Rough figures, taken from calculations and perturbed at random

{"compound": "monoclinic HfO2", "system": "Sn on Hf's site next to Sr on Hf's site", "method": "approximate HSE06", "remark": "the host may rearrange around Sn_Hf–Sr_Hf(+1); a lower state of Sn_Hf–Sr_Hf(+1) may be missing; the host may rearrange around Sn_Hf–Sr_Hf(0)", "transition level above valence band (+1/0) [eV]": 0.15}
{"compound": "low quartz (SiO2)", "system": "S on O's site next to interstitial K", "method": "approximate HSE06", "remark": "S_O–K_i(+1) is lower with its parts further apart; the host may rearrange around S_O–K_i(-1)", "transition level above valence band (+1/-1) [eV]": 6.71}